compound, space group, theory, predicted band gap [eV]
BaBr4Ca3H4O6Sr2, C2/m, ML-HSE06 with spin-orbit coupling, 5.61
lanthanum cobalt antimonide (La4CoSb), P21/m, ML-HSE06, 0.00
Li2In5As3Te4, I-4m2, ML-HSE06, 1.12
cobalt manganese telluride (CoMn4Te8), R-3m, ML-HSE06, 0.00
BrLiTe, P4122, ML-HSE06, 1.88
thallium manganese tin selenide (Tl2MnSnSe4), I-42m, ML-HSE06, 1.22
yttrium zinc iron nitride (Y35Zn7FeN29), Pmmn, ML-HSE06, 0.00
NaLaNiWO6, P21/m, ML-HSE06, 4.48
silver ruthenium tungsten telluride (AgRuWTe4), I222, ML-HSE06, 0.40
Ag2MgSnS4, Pmn21, ML-G0W0 with spin-orbit coupling, 2.02
potassium magnesium niobium oxide (K3Mg2NbO6), C2/m, ML-HSE06, 5.22
CaCs2GeS2Te2, Fmm2, ML-HSE06+D3, 2.09